film of Cmcm ZrSi2(010) on P-3m1 SrZn2As2(0001) / ML-r2SCAN+rVV10 (remark: this method failed a lab check) / work of separation 1.82 J/m²
film of C2/c PrNbO4(22-1) on I4/mcm Ta2B(101) / ML-r2SCAN+rVV10 (remark: this method failed a lab check) / work of separation 2.48 J/m²
film of P63/mmc MoSe2(0001) on I4/mmm BaO2(110) / ML-r2SCAN+rVV10 (remark: this method failed a lab check) / work of separation 0.41 J/m²
film of Pnma GdGaO3(100) on Pnma MoO3(100) / ML-r2SCAN+rVV10 (remark: this method failed a lab check) / work of separation 0.48 J/m²
film of P-3m1 HfTe2(0001) on I41/amd CaCrO4(101) / ML-r2SCAN+rVV10 (remark: this method failed a lab check) / work of separation 0.28 J/m²
P42/ncm AuI(001) on Amm2 KNbO3(100) / ML-r2SCAN+rVV10 (remark: this method failed a lab check) / work of separation 0.21 J/m²
R-3m LiPb(01-12) on Fm-3m TiC(100) / ML-r2SCAN+rVV10 (remark: this method failed a lab check) / work of separation 1.28 J/m²
Ia-3 La2O3(110) on P63/mmc WSe2(0001), fit 2 / ML-r2SCAN+rVV10 (remark: this method failed a lab check) / work of separation 0.35 J/m²